Rough figures, taken from calculations and perturbed at random

1. cubic Sc2O3, complex of F at an O site and a Zr_Sc substitution: approximate HSE06 transition level above valence band (0/-1) 5.65 eV
2. silicon, nearest-neighbour pair of Ga on the Si sublattice and a single C interstitial: approximate HSE06 (remark: the host may rearrange around Ga_Si–C_i(+1)) location of ε(+1/0) above the valence band edge 0.42 eV